ML estimates for possibly hypothetical materials.

At the ML-r²SCAN+rVV10 shifted to the HSE06 gap level, C₄H₉CdCl₃N₂O (#14) shows a linear absorption coefficient (direct transitions, 589 nm) of 0.0 per μm.
According to ML-r²SCAN+rVV10 shifted to the HSE06 gap, Sr3SmInO6 (R-3c) has a linear absorption coefficient (direct transitions, 589 nm) of 0.0 per μm.
According to ML-r²SCAN+rVV10 shifted to the HSE06 gap, Br₂CdH₁₀N₄O₁₂S₂ (#15) has a linear absorption coefficient (direct transitions, 589 nm) of 0.0 per μm.
At the ML-r²SCAN+rVV10 shifted to the HSE06 gap level, ClCs₁₁H₁₉N₂Pd (#2) shows a linear absorption coefficient (direct transitions, 589 nm) of 0.1 per μm.
According to ML-r²SCAN shifted to the HSE06 gap, Ba₃O₈Ta₂ (#64) has a linear absorption coefficient (direct transitions, 589 nm) of 0.0 per μm.
At the ML-r²SCAN shifted to the HSE06 gap level, Cd₂CsF₆Na (#123) shows a linear absorption coefficient (direct transitions, 589 nm) of 0.0 per μm.
According to ML-r²SCAN+rVV10 shifted to the HSE06 gap, Br₂₇Cu₄In₆Pd (#15) has a linear absorption coefficient (direct transitions, 589 nm) of 5.6 per μm.
At the ML-r²SCAN+rVV10 shifted to the HSE06 gap level, BeTe₂Zn (#65) shows a linear absorption coefficient (direct transitions, 589 nm) of 0.0 per μm.
At the ML-r²SCAN+rVV10 shifted to the HSE06 gap level, C₄H₂CoGe₂O₅S (#4) shows a linear absorption coefficient (direct transitions, 589 nm) of 0.0 per μm.
At the ML-r²SCAN shifted to the HSE06 gap level, CaPSe₃ (#14) shows a linear absorption coefficient (direct transitions, 589 nm) of 0.0 per μm.
According to ML-r²SCAN shifted to the HSE06 gap, MgCd3O4 (Pmn21) has a linear absorption coefficient (direct transitions, 589 nm) of 4.1 per μm.
According to ML-r²SCAN shifted to the HSE06 gap, Ba₂O₈Si₃ (#14) has a linear absorption coefficient (direct transitions, 589 nm) of 0.0 per μm.
At the ML-r²SCAN shifted to the HSE06 gap with spin–orbit coupling level, Sr2BiAlS5 (Cmc21) shows a linear absorption coefficient (direct transitions, 589 nm) of 0.0 per μm.
At the ML-r²SCAN+rVV10 shifted to the HSE06 gap level, FrBi2Cl7 (P-31m) shows a linear absorption coefficient (direct transitions, 589 nm) of 0.0 per μm.
According to ML-r²SCAN+rVV10 shifted to the HSE06 gap, Ba₂Rb₃S₆Y (#12) has a linear absorption coefficient (direct transitions, 589 nm) of 0.0 per μm.
At the ML-r²SCAN+U shifted to the HSE06 gap level, Fe₂O₅SmSr (#51) shows a linear absorption coefficient (direct transitions, 589 nm) of 0.1 per μm.
According to ML-r²SCAN+U shifted to the HSE06 gap, MoS₆V₃ (#146) has a linear absorption coefficient (direct transitions, 589 nm) of 40.4 per μm.
According to ML-r²SCAN+U shifted to the HSE06 gap, BiCu₃FeGd₂O₁₂Sr₃ (#38) has a linear absorption coefficient (direct transitions, 589 nm) of 0.0 per μm.
According to ML-r²SCAN shifted to the HSE06 gap, Nb₂Ni₃O₈ (#88) has a linear absorption coefficient (direct transitions, 589 nm) of 0.0 per μm.
At the ML-r²SCAN shifted to the HSE06 gap level, K₂NiO₆Se₂ (#166) shows a linear absorption coefficient (direct transitions, 589 nm) of 0.0 per μm.
According to ML-r²SCAN+U shifted to the HSE06 gap, NiMn2Ti3(PO4)6 (R3) has a linear absorption coefficient (direct transitions, 589 nm) of 0.0 per μm.
According to ML-r²SCAN shifted to the HSE06 gap, ClK₃OS₃W (#29) has a linear absorption coefficient (direct transitions, 589 nm) of 0.0 per μm.
At the ML-r²SCAN+U shifted to the HSE06 gap level, AcO₄W (#156) shows a linear absorption coefficient (direct transitions, 589 nm) of 1.3 per μm.
At the ML-r²SCAN shifted to the HSE06 gap with spin–orbit coupling level, BiInMg₂S₅ (#36) shows a linear absorption coefficient (direct transitions, 589 nm) of 0.0 per μm.